Task: estimate the ML-r²SCAN result for a-Zn0.48Ga0.45Sn0.07Ox (remark: a learned potential made the glass).
Answer: low-frequency dielectric constant 12

Task: estimate the ML-r²SCAN result for amorphous Hf71Mg29 oxide (remark: a learned potential made the glass).
Answer: low-frequency dielectric constant 17

Q: What does ML-r²SCAN give for amorphous Zr64H22N14 at 2.417 g/cm³ (remark: a learned potential made the glass)?
A: The low-frequency dielectric constant is 17.

Task: estimate the ML-r²SCAN result for a-Si0.45B0.3Al0.25Ox (remark: a learned potential made the glass).
Answer: low-frequency dielectric constant 4.3

Q: What does ML-r²SCAN give for a-Si0.65W0.18Zr0.09Al0.08Ox (remark: a learned potential made the glass)?
A: The low-frequency dielectric constant is 5.5.

Task: estimate the ML-r²SCAN result for a-Zn0.6Si0.23W0.17Ox (remark: a learned potential made the glass).
Answer: low-frequency dielectric constant 10

Q: What does ML-r²SCAN give for amorphous Hf72Y28 oxynitride with 17% N (remark: a learned potential made the glass)?
A: The low-frequency dielectric constant is 21.

Q: What does ML-r²SCAN give for amorphous Si59Ni41 oxynitride with 28% N (remark: a learned potential made the glass)?
A: The low-frequency dielectric constant is 7.5.

Q: What does ML-r²SCAN give for a-P-La-O-N (cation ratio P:La = 56:44, N/(N+O) = 0.1) (remark: a learned potential made the glass)?
A: The low-frequency dielectric constant is 13.

Q: What does ML-r²SCAN give for a-Hf-Zr-Mg-O-N (cation ratio Hf:Zr:Mg = 80:11:9, N/(N+O) = 0.34) (remark: a learned potential made the glass)?
A: The low-frequency dielectric constant is 23.

Q: What does ML-r²SCAN give for a-Ge–Te–Se (43 at.% Ge, 8 at.% Te and 49 at.% Se) (remark: a learned potential made the glass)?
A: The low-frequency dielectric constant is 17.

Q: What does ML-r²SCAN give for a-La0.53Zr0.2Hf0.19Sc0.08Ox (remark: a learned potential made the glass)?
A: The low-frequency dielectric constant is 24.

Q: What does ML-r²SCAN give for a-MgSiOx (Mg:Si = 83:17) (remark: a learned potential made the glass)?
A: The low-frequency dielectric constant is 9.

Task: estimate the ML-r²SCAN result for a-SnNbInOx (Sn:Nb:In = 84:13:3) (remark: a learned potential made the glass).
Answer: low-frequency dielectric constant 16

Q: What does ML-r²SCAN give for amorphous Y49Si42Ca9 oxide (remark: a learned potential made the glass)?
A: The low-frequency dielectric constant is 12.

Q: What does ML-r²SCAN give for amorphous Lu54Hf34W12 oxide (remark: a learned potential made the glass)?
A: The low-frequency dielectric constant is 16.

Q: What does ML-r²SCAN give for a-In0.44Ge0.29Sn0.18Zn0.09Ox (remark: a learned potential made the glass)?
A: The low-frequency dielectric constant is 13.

Q: What does ML-r²SCAN give for a-MgBiOx (Mg:Bi = 79:21) (remark: a learned potential made the glass)?
A: The low-frequency dielectric constant is 14.

Task: estimate the ML-r²SCAN result for a-GeBiZnOx (Ge:Bi:Zn = 85:11:4) (remark: a learned potential made the glass).
Answer: low-frequency dielectric constant 7.2

Q: What does ML-r²SCAN give for a-ZrScOx (Zr:Sc = 93:7) (remark: a learned potential made the glass)?
A: The low-frequency dielectric constant is 24.

Q: What does ML-r²SCAN give for a-Zr0.48Al0.38La0.09Sc0.05Ox (remark: a learned potential made the glass)?
A: The low-frequency dielectric constant is 18.

Task: estimate the ML-r²SCAN result for a-La0.68Ti0.17Sc0.15Ox (remark: a learned potential made the glass).
Answer: low-frequency dielectric constant 25

Q: What does ML-r²SCAN give for amorphous B38La36Li26 oxide (remark: a learned potential made the glass)?
A: The low-frequency dielectric constant is 14.

Q: What does ML-r²SCAN give for amorphous Ti79La13Si8 oxynitride with 29% N (remark: a learned potential made the glass)?
A: The low-frequency dielectric constant is 30.

Q: What does ML-r²SCAN give for a-Ti0.65B0.35Ox (remark: a learned potential made the glass)?
A: The low-frequency dielectric constant is 17.

Q: What does ML-r²SCAN give for a-W0.58Nb0.42Ox (remark: a learned potential made the glass)?
A: The low-frequency dielectric constant is 14.

Q: What does ML-r²SCAN give for a-Si0.55Y0.32Zr0.13Ox (remark: a learned potential made the glass)?
A: The low-frequency dielectric constant is 10.

Task: estimate the ML-r²SCAN result for amorphous Mg38Sb32K30 oxide (remark: a learned potential made the glass).
Answer: low-frequency dielectric constant 10

Task: estimate the ML-r²SCAN result for a-Ag–Ge–Te–Se (15 at.% Ag, 42 at.% Ge, 21 at.% Te and 22 at.% Se) (remark: a learned potential made the glass).
Answer: low-frequency dielectric constant 28

Task: estimate the ML-r²SCAN result for amorphous Ge42As19Ag6S33 (remark: a learned potential made the glass).
Answer: low-frequency dielectric constant 20

Task: estimate the ML-r²SCAN result for amorphous Sn82Zn14Ga4 oxide (remark: a learned potential made the glass).
Answer: low-frequency dielectric constant 15

Task: estimate the ML-r²SCAN result for a-Si0.38Al0.37B0.25Ox (remark: a learned potential made the glass).
Answer: low-frequency dielectric constant 4.9